Values estimated by a neural network

amorphous Ga43Sn11Se46
functional: ML-r²SCAN+rVV10
remark: a learned potential made the glass
formation energy: -0.45 eV/atom

Ti5GeSb3 (space group No. 193)
functional: ML-r²SCAN+rVV10, from the Fermi surface
mean plasma frequency: 2.31 eV

MgHgSe2 (space group No. 115), point defect Li_Hg, optimal growth conditions for forming the defect
functional: ML-r²SCAN+rVV10 with HSE06 band edges
remark: further charges may be stable
formation energy with Fermi level in mid gap: 0.37 eV

CoTaO4 (space group No. 78)
functional: ML-r²SCAN+U
remark: without LO-TO splitting
top optical phonon: 868 cm⁻¹

Re3WN (space group No. 221), (210) surface plane
functional: ML-r²SCAN
surface energy: 2.87 J/m²

Zn3Ti4Mo3S20 (space group No. 15)
functional: ML-r²SCANh
static permittivity: 20.1

PdHg(101) on a Bi2MgO6(110) substrate
functional: ML-r²SCAN+rVV10
remark: this method failed a lab check
work of separation: 1.97 J/m²

TaV2–CdZnTe2(001) interface
functional: ML-r²SCAN with HSE06 band edges
remark: this method failed a lab check
electron barrier: 0.86 eV

Li2WO4·H2O (space group No. 40), (010) surface plane, from the bulk band edges
functional: ML-r²SCAN
ionization potential: 7.50 eV

Cd2Ni(AsO4)2 (space group No. 2)
functional: ML-r²SCAN+U
mean electron mass: 0.34 electron masses

BP(110) on a NdRhO3(100) substrate
functional: ML-r²SCAN+rVV10
remark: this method failed a lab check
work of separation: 3.06 J/m²

Cs3Rb3Mg2Cu4Se6 (space group P21/m)
functional: ML-DD-RSH-CAM with spin-orbit coupling
estimated band gap: 3.37 eV

Sm(OH)3 (space group P63/m)
functional: ML-r²SCAN
mean electron mass: 0.57 electron masses

YTl7Si3Pb3S14 (space group No. 121)
functional: ML-r²SCAN
static permittivity: 33.7

LuYAl2O6 (space group No. 26)
functional: ML-r²SCAN
static permittivity: 16.1

amorphous 60La2O3-32HfO2-8ZrO2 (mol%)
functional: ML-r²SCAN with HSE06's shift
remark: a learned potential made the glass; this method failed a lab check
estimated Tauc gap: 5.12 eV